Estimates, from a fitted model

ML-estimated band gap [eV]
Cu1.4Ni0.6O: 1.74
Ba3Gd2(AsS4)4 (Pbcn): 2.54
calcium strontium hafnium oxide (CaSrHf2O6): 6.00
potassium tin arsenide (K8SnAs4): 0.75
LiB3MgSe6: 2.81
As0.9P0.1: 0.59
In0.89Cu0.11TaSe4: 0.97
Rb2SeO2: 3.20